Calculated results with some random noise added

crystal & system & functional & remark & result \\
\hline
monoclinic hafnium(IV) oxide & defect pair of a substitutional nitrogen impurity at the oxygen site and a substitutional strontium impurity at the hafnium site & approximate DFT-HSE06 & - & pairing energy ((N$_{O}$-Sr$_{Hf}$)$^{-3}$ formed from N$_{O}^{-1}$ + Sr$_{Hf}^{-2}$, energy released on pairing) -0.72 eV \\
hexagonal gallium mononitride & defect pair of a substitutional carbon impurity at the nitrogen site and a substitutional calcium impurity at the gallium site & approximate DFT-HSE06 & C_N–Ca_Ga(+4) may not be converged & (+2/+4) transition level above the valence band 1.07 eV \\
4H-carborundum & defect pair of a substitutional aluminum impurity at the silicon site and a substitutional boron impurity at the carbon site & approximate DFT-HSE06 & - & acceptor ionization energy (-1/0) 1.25 eV \\